Estimated by a model fitted to DFT

| Formula | Method | Remark | Ideal work of separation [J m⁻²] |
|---|---|---|---|
| PdSb2(100) [Pa-3] on a SnO2(110) [P4_2/mnm] substrate | estimated r2SCAN+rVV10 | this method failed a lab check: work of separation | 1.14 |